# Surrogate-model predictions for real and hypothetical materials (not calculations)

C$_{10}$H$_{12}$Ag$_2$N$_2$O$_6$S$_8$ (P2$_1$/c) was studied in ML-r2SCAN+rVV10, where its estimated bandgap energy equals 1.77 eV.